Task: estimate the ML-DFT-r2SCAN result for SrY3Ni8 (space group R3m).
Answer: interband contribution to ε2 at 1.5 eV 30.1

Task: estimate the ML-DFT-r2SCAN result for Ga₃Zn₄AuBa₂ (space group P4̄m2, tetragonal).
Answer: interband contribution to ε2 at 1.5 eV 23.2

Task: estimate the ML-DFT-r2SCAN result for Ni₃CuFeAl₅ (space group P1̄, triclinic).
Answer: interband contribution to ε2 at 1.5 eV 20.8

Task: estimate the ML-DFT-r2SCAN result for Hf8Sc3GaO16 (space group P-421m).
Answer: interband contribution to ε2 at 1.5 eV 4.75

Task: estimate the ML-DFT-r2SCAN result for La9Ce3Te16Ru12Rh4 (space group F-43m).
Answer: interband contribution to ε2 at 1.5 eV 15.8

Q: What does ML-DFT-r2SCAN give for MoNiCo₁₄In₅Ti₆ (space group P4mm, tetragonal)?
A: The interband contribution to ε2 at 1.5 eV is 24.9.

Q: What does ML-DFT-r2SCAN give for Ag₇Cu₆In₂Ca₂ (space group C2/m, monoclinic)?
A: The interband contribution to ε2 at 1.5 eV is 14.4.

Task: estimate the ML-DFT-r2SCAN result for Rh6PtGa (space group C2/m).
Answer: interband contribution to ε2 at 1.5 eV 54.2

Task: estimate the ML-DFT-r2SCAN result for Ag3Sn4 (space group R-3m).
Answer: interband contribution to ε2 at 1.5 eV 31.6

Q: What does ML-DFT-r2SCAN give for Sr₃Ni₄B₃Rh₄C₃ (space group Fmm2, orthorhombic)?
A: The interband contribution to ε2 at 1.5 eV is 21.5.

Task: estimate the ML-DFT-r2SCAN result for NiMgSi (space group P4/nmm, tetragonal).
Answer: interband contribution to ε2 at 1.5 eV 10.9

Task: estimate the ML-DFT-r2SCAN result for Zr₄FeSnAsRu (space group P1̄, triclinic).
Answer: interband contribution to ε2 at 1.5 eV 26.0

Q: What does ML-DFT-r2SCAN give for Au₁₈Ni₁₀Cu₃In₆Sc₂ (space group P2, monoclinic)?
A: The interband contribution to ε2 at 1.5 eV is 23.2.

Task: estimate the ML-DFT-r2SCAN result for ZnBeAuCu₂ (space group I4mm, tetragonal).
Answer: interband contribution to ε2 at 1.5 eV 9.9

Task: estimate the ML-DFT-r2SCAN result for Ir₃ZnNbK (space group Cmmm, orthorhombic).
Answer: interband contribution to ε2 at 1.5 eV 16.1

Q: What does ML-DFT-r2SCAN give for RhMg3Ru4 (space group Pmmm)?
A: The interband contribution to ε2 at 1.5 eV is 27.9.